Estimates, from a fitted model

Columns: ML-estimated band gap [electronvolts]; ML-estimated θ_D [kelvin]; ML-estimated volume per atom [Å³]; ML-estimated bulk modulus [gigapascals]; ML-estimated melting point [K]
ordered La2DySe3.5S1.5 = 1.56 249 25 70 1781
Rh2S2.9Se0.1O12 = 2.48 434 12.4 61 1062
Ba2ZrS3F2 = 2.53 277 23 52 1617
AlGaS2Se = 3.14 289 23 40 1314
GePdS = 0.79 354 17.2 120 1205
Mg0.94Cd0.06Sc2S4 = 2.90 365 21 80 1828
Rb2Ni2.7Rh0.3S4 = 0.88 207 23 29 1208
GaAs0.3P0.7O4 = 6.13 384 12.9 43 1166
rhombohedral CuRh0.99Mn0.01O2 (R-3m, rhombohedral) = 1.97 362 11.7 180 1674
AlZnAgTe3 = 2.04 196 29 45 1175
RbLaGeS4 = 3.44 210 27 24 1292
AsLi2Br3O11 = 4.37 291 14.3 28 591
Ag0.73S4PCu2.27 = 2.42 301 18.4 80 1075
Cu2P1.8V0.2O7 = 2.76 463 11.3 73 1214
Tl6Ge2Se7 = 1.40 117 29 20 729
Dy2Se2S = 2.12 244 25 70 1830
ErFe0.98V0.02O3 = 2.07 476 11.2 190 2035
Li2SiBi2S6 = 1.72 239 22 39 1040
Pt0.3Pd0.7S2 = 0.71 257 18.4 47 1106
Mo0.6W0.4S2 = 2.00 287 17.8 54 1545
La3AgSn0.9Ge0.1Se7 = 1.82 216 26 53 1452
AlAs0.85N0.15 = 1.68 403 20 90 1734
Ca2ZnPAs = 1.58 362 23 56 1532
SiTl4Te3 = 0.64 111 31 25 780